Estimated by a model fitted to DFT

According to ML-r2SCAN+rVV10, Pm-3m MgPd(110) on P3221 SiO2(10-11) (remark: this method failed a lab check: work of separation) has a work of separation of 2.4 J/m².

According to ML-r2SCAN+rVV10, the interface between Rh(001) and PtSi(210) (remark: this method has passed no lab check, and failed one on pairs that react) has a work of separation of 4.01 J/m².